Surrogate-model predictions

wurtzite GaN [P63mc], Be on Ga's site next to La on Ga's site
functional: ML-estimated HSE06
binding energy (positive if they attract) (between neutral defects): 0.86 eV

4H-SiC [P63mc], nearest-neighbor pair of F in place of one C atom and a Bi atom occupying a Si site
functional: ML-HSE06
binding energy (positive if they attract) (Fermi level at the conduction band's bottom): 2.39 eV